Estimates for ideal, clean interfaces

monoclinic As2Se3 (010)/cubic Mg2Sn (111) stack
functional: estimated r²SCAN+rVV10
work of separation: 0.57 J/m²

F-43m GaSb(111)A on R-3m Ca2PI(0001)
functional: estimated r²SCAN+rVV10
work of separation: 0.51 J/m²

trigonal TiTe2 (0001)/tetragonal TaO2 (100) stack
functional: estimated r²SCAN+rVV10
work of separation: 0.33 J/m²

P63/mmc ZrNi3(10-11) on Pm-3m YbIn(100)
functional: estimated r²SCAN+rVV10
work of separation: 3.5 J/m²

α-Ti3AlC2 (0001)/cubic SrTl (111) stack
functional: estimated r²SCAN+rVV10
work of separation: 2.24 J/m²

β-TeO3 (0001)/monoclinic As2Te3 (100) stack
functional: estimated r²SCAN+rVV10
work of separation: 1.36 J/m²

tetragonal CoPt (101)/hexagonal NbAu2 (10-10) stack
functional: estimated r²SCAN+rVV10
work of separation: 4.99 J/m²

C15 ZrW2 (100)/tetragonal WO3 (001) stack
functional: estimated r²SCAN+rVV10
remark: this method failed a lab check: work of separation
work of separation: 3.2 J/m²

Ag (001) in contact with NiGe (011)
functional: estimated r²SCAN+rVV10
remark: this method has passed no lab check, and failed one on pairs that react
work of separation: 1.96 J/m²

Mo (110) in contact with Y-terminated YB2 (11−21)
functional: estimated r²SCAN+rVV10
remark: this method has passed no lab check, and failed one on pairs that react
work of separation: 2.4 J/m²

Cmcm NbB(001) on P63/mmc Sc2O2S(0001)
functional: estimated r²SCAN+rVV10
remark: this method failed a lab check: work of separation
work of separation: 1.82 J/m²

bcc V (111)/cubic ZrO2 (110) stack
functional: estimated r²SCAN+rVV10
remark: this method failed a lab check: work of separation
work of separation: 3.01 J/m²

AuCu3-type TmIn3 (110)/cubic ScSe (100) stack
functional: estimated r²SCAN+rVV10
work of separation: 1.13 J/m²

rhombohedral ZnTiO3 (0001)/cubic SrO (100) stack
functional: estimated r²SCAN+rVV10
work of separation: 1.25 J/m²

hexagonal Hf (0001)/hexagonal MnAs (10-10) stack
functional: estimated r²SCAN+rVV10
work of separation: 3.02 J/m²

orthorhombic Pt2Ge3 (201)/tetragonal ZrH2 (101) stack
functional: estimated r²SCAN+rVV10
work of separation: 2.33 J/m²

tetragonal Zr3Si (100)/tetragonal YSi2 (001) stack
functional: estimated r²SCAN+rVV10
work of separation: 3.28 J/m²

CuAu (101) in contact with PdCoO2 (01−11)
functional: estimated r²SCAN+rVV10
remark: this method has passed no lab check, and failed one on pairs that react
work of separation: 1.77 J/m²

cubic Cu3TaS4 (100)/orthorhombic CaTiO3 (010) stack
functional: estimated r²SCAN+rVV10
work of separation: 1.07 J/m²

tetragonal TiAl (101)/cubic Rb2S (110) stack
functional: estimated r²SCAN+rVV10
remark: this method failed a lab check: work of separation
work of separation: 0.88 J/m²

cubic La (100)/orthorhombic Ca2Sn (001) stack
functional: estimated r²SCAN+rVV10
remark: this method failed a lab check: work of separation
work of separation: 1.25 J/m²

tetragonal HfO2 (101)/orthorhombic KAuO2 (011) stack
functional: estimated r²SCAN+rVV10
work of separation: 1.08 J/m²

orthorhombic CuTe (001)/orthorhombic Y3TaO7 (110) stack
functional: estimated r²SCAN+rVV10
remark: this method failed a lab check: work of separation
work of separation: 0.36 J/m²

cubic Y2Ti2O7 (100)/cubic MgTe2 (100) stack
functional: estimated r²SCAN+rVV10
work of separation: 0.91 J/m²